- rhombohedral Li₂LaBiTe [No. 166], Ta atom occupying a Li lattice site: an ML model of the study of a defect (r²SCAN+rVV10, against HSE06's band edges) (remark: further charges may be stable) ΔH_f of the defect at E_F = E_VBM + E_g/2 in its most favorable growth limit 2.25 eV
- rhombohedral ZnS [No. 160], S interstitial, in the growth that favours it most: ML-r²SCAN with HSE06 band edges (remark: further charges may be stable) formation energy (E_F = E_g/2) 2.34 eV